Properties predicted by machine learning (not first-principles results).

Formula & Space group & Theory & Result \\
\hline
Cd2RhF8 & C2/m, monoclinic & ML-r2SCAN meta-GGA & effective mass of holes 10.1 m0 \\
BaCa2Al4Ge2O15 & Cc, monoclinic & ML-r2SCAN+rVV10, averaged at 300 K & average hole effective mass 8.7 m0 \\